Rough figures, taken from calculations and perturbed at random

With approximate HSE06, we obtain for a complex of a Ta atom occupying a Hf site and Y at a Hf site in ferroelectric orthorhombic HfO2 an energy gain upon Ta_Hf(+1) + Y_Hf(-1) → Ta_Hf–Y_Hf(0) of 0.03 eV.